Surrogate-model predictions

Task: estimate the ML-estimated r²SCAN+rVV10 result for ZrB2 (10-11) grown on HfRu (100).
Answer: work of separation 4.52 J/m²